Learned estimates of DFT results for real and hypothetical materials (not calculations):

Q: What does ML-r2SCAN meta-GGA give for monoclinic Hf₂Pd₃Fe₂ [C2/m, #12]?
A: The largest intraband plasma frequency is 3.59 eV.

Q: What does ML-r2SCAN meta-GGA give for Ir3PdGa4 [P2/m]?
A: The largest intraband plasma frequency is 6.73 eV.

Q: What does ML-r2SCAN meta-GGA give for tetragonal SrOs₂Be₂ [I4/mmm, #139]?
A: The largest intraband plasma frequency is 4.59 eV.

Q: What does ML-r2SCAN meta-GGA give for tetragonal W₂FeB₂ [P4/mbm, #127]?
A: The largest intraband plasma frequency is 3.83 eV.

Task: estimate the ML-r2SCAN meta-GGA result for orthorhombic Ni₂PdIr [Amm2, #38].
Answer: largest intraband plasma frequency 4.66 eV

Task: estimate the ML-r²SCAN+rVV10 result for ScCoSb2PS [I4/mmm].
Answer: largest intraband plasma frequency 4.79 eV

Task: estimate the ML-r2SCAN meta-GGA result for monoclinic LaCr₆BRhN₅ [Pm, #6].
Answer: largest intraband plasma frequency 2.20 eV

Q: What does ML-r2SCAN meta-GGA give for SrSi2V4 [I4/mmm]?
A: The largest intraband plasma frequency is 3.03 eV.

Task: estimate the ML-r2SCAN meta-GGA result for tetragonal La₂NiGa₁₀ [I4/mmm, #139].
Answer: largest intraband plasma frequency 4.06 eV

Q: What does ML-r2SCAN meta-GGA give for monoclinic Sr₈Co₂Ir₃ [C2/m, #12]?
A: The largest intraband plasma frequency is 1.91 eV.

Task: estimate the ML-r2SCAN meta-GGA result for tetragonal ordered Ba₀.₂Sr₀.₈In [P4/mmm, #123].
Answer: largest intraband plasma frequency 4.89 eV

Task: estimate the ML-r2SCAN meta-GGA result for monoclinic LaCu₃Ge₂ [C2/m, #12].
Answer: largest intraband plasma frequency 4.43 eV

Task: estimate the ML-r²SCAN+rVV10 result for tetragonal CuMgTe₂ [P4̄m2, #115].
Answer: largest intraband plasma frequency 3.73 eV

Task: estimate the ML-r2SCAN meta-GGA result for orthorhombic Ca₆Mg₅SnGe₂ [Cmmm, #65].
Answer: largest intraband plasma frequency 3.16 eV

Task: estimate the ML-r2SCAN meta-GGA result for rhombohedral FePt₂Al₄ [R3̄m, #166].
Answer: largest intraband plasma frequency 4.11 eV

Task: estimate the ML-r2SCAN meta-GGA result for tetragonal FeNb₂Rh₃ [P4/mmm, #123].
Answer: largest intraband plasma frequency 5.59 eV

Task: estimate the ML-r2SCAN meta-GGA result for Sr2RhFe2 [C2/m].
Answer: largest intraband plasma frequency 2.43 eV

Q: What does ML-r2SCAN meta-GGA give for orthorhombic CaSrGe₃ [Cmmm, #65]?
A: The largest intraband plasma frequency is 3.89 eV.

Task: estimate the ML-r2SCAN meta-GGA result for orthorhombic La₁₄Sc₁₂Al₉Ni₃₂Ag₃ [Amm2, #38].
Answer: largest intraband plasma frequency 2.99 eV

Q: What does ML-r2SCAN meta-GGA give for monoclinic RuRh₃Pt₄ [C2/m, #12]?
A: The largest intraband plasma frequency is 6.95 eV.

Task: estimate the ML-r2SCAN meta-GGA result for orthorhombic HfNaZn₁₄ [Amm2, #38].
Answer: largest intraband plasma frequency 5.12 eV

Q: What does ML-r2SCAN meta-GGA give for rhombohedral LaThPd₁₇ [R3̄m, #166]?
A: The largest intraband plasma frequency is 3.09 eV.

Q: What does ML-r2SCAN meta-GGA give for orthorhombic Zr₂Ti₃Nb₄V₆Co₃ [Pmmn, #59]?
A: The largest intraband plasma frequency is 3.45 eV.

Task: estimate the ML-r2SCAN meta-GGA result for ZrNbBi [I4/mmm].
Answer: largest intraband plasma frequency 3.62 eV